Surrogate-model predictions

Task: estimate the estimated r²SCAN+rVV10 result for a film of orthorhombic PdGe(101) on tetragonal BaMoO4(101) (remark: this method failed a lab check: work of separation).
Answer: W_sep 0.5 J m⁻²

Task: estimate the estimated r²SCAN+rVV10 result for a film of tetragonal TiAl(001) on orthorhombic Ca3Ti2O7(100) (remark: this method failed a lab check: work of separation).
Answer: W_sep 1.96 J m⁻²

Task: estimate the estimated r²SCAN+rVV10 result for the Al3Sc(111)/NaTaO3(010) interface (remark: this method failed a lab check: a work of adhesion's change between two substrates).
Answer: W_sep 0.84 J m⁻²

Task: estimate the estimated r²SCAN+rVV10 result for a film of tetragonal Ir3Si(101) on tetragonal TiSb2(112).
Answer: W_sep 3.28 J m⁻²

Q: What does estimated r²SCAN+rVV10 give for a film of hexagonal Nb2AlC(0001) on cubic PbS(111) (remark: this method failed a lab check: work of separation)?
A: The W_sep is 2.44 J m⁻².

Task: estimate the estimated r²SCAN+rVV10 result for a film of tetragonal CuGaSe2(110) on cubic Na2O(110).
Answer: W_sep 1.34 J m⁻²

Task: estimate the estimated r²SCAN+rVV10 result for a film of W(100) [Pm-3n] on tetragonal TiAl(110).
Answer: W_sep 4.45 J m⁻²

Q: What does estimated r²SCAN+rVV10 give for a film of tetragonal MoSi2(101) on rhombohedral Y2C(0001)?
A: The W_sep is 3.33 J m⁻².